Machine-learning estimates, not calculations

formula & functional & remark & work of separation [J/m²] \\
\hline
LaCuO$_3$(01$\bar{1}$2)/ZrH$_2$(101) stack & surrogate r2SCAN+rVV10 & - & 6.18 \\
P63/mmc Ru(10-10) on Pnma Cr3C2(101) & surrogate r2SCAN+rVV10 & - & 5.51 \\
Pb(111)/CaCO$_3$(10$\bar{1}$4) & surrogate r2SCAN+rVV10 & this method failed a lab check: a work of adhesion's change between two substrates & 0.35 \\
AlN(10$\bar{1}$0)/TmN(100) stack & surrogate r2SCAN+rVV10 & - & 1.67 \\
β-W(100)/BaGeF$_6$(10$\bar{1}$0) stack & surrogate r2SCAN+rVV10 & this method failed a lab check: work of separation & 0.91 \\
I4/mcm Co2B(110) on Immm V3B4(001) & surrogate r2SCAN+rVV10 & - & 5.02 \\
SrCu$_2$O$_2$(100)/Bi$_2$MoO$_6$(120) stack & surrogate r2SCAN+rVV10 & - & 1.27 \\
Ba(110)/rutile-structured GeO$_2$(110) & surrogate r2SCAN+rVV10 & this method failed a lab check: a work of adhesion's change between two substrates & 2.08 \\
TiC(100)/NbRu(111) stack & surrogate r2SCAN+rVV10 & - & 3.49 \\
ScB$_2$(11$\bar{2}$0)/ZnAl$_2$Se$_4$(100) stack & surrogate r2SCAN+rVV10 & this method failed a lab check: work of separation & 1.41 \\
Zr(0001) on OsO2(110) (rutile structure) & surrogate r2SCAN+rVV10 & this method has passed no lab check, and failed one on pairs that react & 5.51 \\
Cmcm Fe3Al2Si4(010) on R3m GeTe(11-20) & surrogate r2SCAN+rVV10 & this method failed a lab check: work of separation & 1.73 \\
Ti(0001)/BeS(100) stack & surrogate r2SCAN+rVV10 & this method failed a lab check: work of separation & 2.18 \\
Rb$_2$O(110)/LaInO$_3$(100) stack & surrogate r2SCAN+rVV10 & - & 1.17 \\
Pm-3n Mo3Ge(110) on R-3c Ni3C(01-12) & surrogate r2SCAN+rVV10 & - & 5.21 \\
HfW$_2$(111)/Bi(01$\bar{1}$2) stack & surrogate r2SCAN+rVV10 & - & 3.15 \\